{"formula": "Zr3GeB", "sg": "Cmcm", "xc": "ML-r2SCAN meta-GGA", "absorptive part of the interband relative permittivity at 1.25 eV": 18.6}